Estimates from a network trained on simulations for real and hypothetical materials (not first-principles results).

bismuth(III) telluride (10-11) (R-3c) (from the bulk band edges) was studied in ML-DFT-HSE06, where its VBM depth below vacuum equals 5.25 eV.
The (001) surface of C17H17NO2S (P21) (from the bulk band edges) was studied in ML-DFT-r2SCAN, where its VBM depth below vacuum equals 5.34 eV.